Machine-learning estimates, not calculations

Calculations on As_C + V_C complex, q = -2 in 4H-SiC with estimated HSE06 yield a rate-limiting migration barrier of 3.76 eV.